Machine-learning estimates, not calculations

Task: estimate the ML-r²SCAN+rVV10 result for Ho2O2Se(01-11) covered by strontium nitride bromide (10-11).
Answer: work of separation 0.8 J m⁻²

Q: What does ML-r²SCAN+rVV10 give for aluminum(111) covered by PrCd(111)?
A: The work of separation is 1.97 J m⁻².

Task: estimate the ML-r²SCAN+rVV10 result for barium hydride (100) covered by tungsten monoboride (001) (remark: this method failed a lab check: work of separation).
Answer: work of separation 2.04 J m⁻²

Q: What does ML-r²SCAN+rVV10 give for ZrRu(111) covered by Zr2Ni(110)?
A: The work of separation is 4.29 J m⁻².

Q: What does ML-r²SCAN+rVV10 give for RbTmO2(0001) covered by rubidium bromide (100)?
A: The work of separation is 0.17 J m⁻².

Q: What does ML-r²SCAN+rVV10 give for Ca3Ti2O7(110) covered by ZrRh3(111) (remark: this method failed a lab check: work of separation)?
A: The work of separation is 1.75 J m⁻².

Q: What does ML-r²SCAN+rVV10 give for Sc4C3(110) covered by lithium(110) (remark: this method failed a lab check: work of separation)?
A: The work of separation is 1.37 J m⁻².

Q: What does ML-r²SCAN+rVV10 give for NbPd3(112) covered by divanadium carbide (111)?
A: The work of separation is 3.81 J m⁻².

Q: What does ML-r²SCAN+rVV10 give for cubic cadmium sulfide (100) covered by zirconium digermanide (010) (remark: this method failed a lab check: work of separation)?
A: The work of separation is 1.85 J m⁻².

Task: estimate the ML-r²SCAN+rVV10 result for SrZnF4(101) covered by magnesium diboride (0001) (remark: this method failed a lab check: work of separation).
Answer: work of separation 1.75 J m⁻²

Q: What does ML-r²SCAN+rVV10 give for Nb4AlC3(0001) covered by La10Si8O3(10-10)?
A: The work of separation is 2.8 J m⁻².

Q: What does ML-r²SCAN+rVV10 give for Ba2ZnN2(110) covered by Cu2SnTe3(010) (remark: this method failed a lab check: work of separation)?
A: The work of separation is 0.89 J m⁻².

Q: What does ML-r²SCAN+rVV10 give for strontium pyroniobate (010) covered by zinc thioaluminate (110)?
A: The work of separation is 0.72 J m⁻².

Task: estimate the ML-r²SCAN+rVV10 result for cesium lead chloride (100) covered by InGaAs2(001) [zincblende (100)].
Answer: work of separation 0.67 J m⁻²

Task: estimate the ML-r²SCAN+rVV10 result for Pd3S(110) covered by scandium dodecaboride (110).
Answer: work of separation 3.27 J m⁻²

Q: What does ML-r²SCAN+rVV10 give for barium chloride (001) covered by beryllium silicon nitride (010)?
A: The work of separation is 0.55 J m⁻².

Q: What does ML-r²SCAN+rVV10 give for tetragonal molybdenum dioxide (101) covered by tetragonal yttrium disilicide (103)?
A: The work of separation is 1.83 J m⁻².

Q: What does ML-r²SCAN+rVV10 give for RbDyO2(10-11) covered by PaAs(100) (remark: this method failed a lab check: work of separation)?
A: The work of separation is 1.32 J m⁻².

Task: estimate the ML-r²SCAN+rVV10 result for P-6m2 WN(10-10) on P213 CoSi(100).
Answer: work of separation 1.51 J m⁻²

Task: estimate the ML-r²SCAN+rVV10 result for Cmcm CaAg(010) on Pm-3m Fe4N(111).
Answer: work of separation 2.2 J m⁻²

Task: estimate the ML-r²SCAN+rVV10 result for silver(111) covered by AlB2-type yttrium disilicide (10-11).
Answer: work of separation 1.69 J m⁻²

Task: estimate the ML-r²SCAN+rVV10 result for molybdenum(110) covered by YNi2(110).
Answer: work of separation 4.26 J m⁻²

Q: What does ML-r²SCAN+rVV10 give for cesium lead fluoride (110) covered by CaAg(001) (remark: this method failed a lab check: work of separation)?
A: The work of separation is 1.1 J m⁻².

Task: estimate the ML-r²SCAN+rVV10 result for HoRh(110) covered by ZrRh3(111).
Answer: work of separation 3.58 J m⁻²

Task: estimate the ML-r²SCAN+rVV10 result for yttrium tantalate (010) covered by Co2FeAl(111) (remark: this method failed a lab check: work of separation).
Answer: work of separation 1.36 J m⁻²

Q: What does ML-r²SCAN+rVV10 give for Fd-3m HfW2(110) on P63/mcm Ti5Si3(10-10)?
A: The work of separation is 5.34 J m⁻².

Q: What does ML-r²SCAN+rVV10 give for P4/mmm TiAl(001) on P42/mmc PtS(101) (remark: this method failed a lab check: work of separation)?
A: The work of separation is 3.88 J m⁻².

Task: estimate the ML-r²SCAN+rVV10 result for BaPdS2(110) covered by Sb2Te(0001) (remark: this method failed a lab check: work of separation).
Answer: work of separation 0.32 J m⁻²

Task: estimate the ML-r²SCAN+rVV10 result for LaPd3(110) covered by Co2FeAl(110).
Answer: work of separation 3.7 J m⁻²

Q: What does ML-r²SCAN+rVV10 give for RbHoS2(0001) covered by hexagonal molybdenum disulfide (0001)?
A: The work of separation is 0.24 J m⁻².

Task: estimate the ML-r²SCAN+rVV10 result for cubic cesium lead bromide (110) covered by gallium arsenide (110).
Answer: work of separation 0.44 J m⁻²

Q: What does ML-r²SCAN+rVV10 give for IrGe(011) covered by tantalum monoboride (111)?
A: The work of separation is 3.72 J m⁻².